Neural-network predictions:

Calculations on melt-quenched amorphous Nb$_{22.6}$Si$_{3.9}$La$_{3.6}$O$_{69.8}$ with ML-r2SCAN+rVV10 (remark: a learned potential made the glass) yield a formation energy of -2.98 eV/atom.
With ML-r2SCAN+rVV10, we obtain for melt-quenched amorphous germanium-arsenic-selenium (35 at.% Ge, 18 at.% As and 47 at.% Se) (remark: a learned potential made the glass) a formation energy of -0.10 eV/atom.